Surrogate-model predictions

Compound  Method  Remark  Ideal work of separation [J/m2]
F-43m GaN(100) on P-43m Cu3VS4(110)  ML-predicted r²SCAN+rVV10  -  1.38
TiAl(110)/Au₂O₃(110)  ML-predicted r²SCAN+rVV10  this method failed a lab check: work of separation  8.02
ScS(100)/MoGe₂(001)  ML-predicted r²SCAN+rVV10  -  1.76
Al₃Sc(111)/Nb₂C(0001) (anti-CdI2 structure)  ML-predicted r²SCAN+rVV10  this method has passed no lab check, and failed one on pairs that react  3.86
R-3c GaBO3(10-11) on F-43m CdTe(110)  ML-predicted r²SCAN+rVV10  -  0.42
Mg₂Si(110)/TlInSe₂(110)  ML-predicted r²SCAN+rVV10  -  1.04
Pb₂OClF(010)/Pb₂ZrTiO₆(110) [perovskite (100)]  ML-predicted r²SCAN+rVV10  -  0.61
RuAl(111)/YScO₃(110)  ML-predicted r²SCAN+rVV10  this method failed a lab check: work of separation  1.81
Im-3m Mo(100) on P4/nmm AcOCl(001)  ML-predicted r²SCAN+rVV10  this method failed a lab check: work of separation  0.89
R32 Ni3S2(01-12) on P63/mmc Ti(10-11)  ML-predicted r²SCAN+rVV10  -  4.25
P63/mmc RhTe(10-11) on I4/mmm SrO2(001)  ML-predicted r²SCAN+rVV10  this method failed a lab check: work of separation  0.5
CuMnAs(100)/PdCu₃(100)  ML-predicted r²SCAN+rVV10  -  2.79